| Crystal | Functional | Remark | Barrier height Φ<sub>Bn</sub> [eV] |
|---|---|---|---|
| Ir(100)–ML PdSe<sub>2</sub> interface | ML-r²SCAN+rVV10 with HSE06 band edges | this method failed a lab check | 1.02 |